Estimates from a network trained on simulations.

Nb3Au2 (space group R-3) by ML-DFT (r2SCAN) → spectral reflectance R(λ) at 633 nm 60.7 %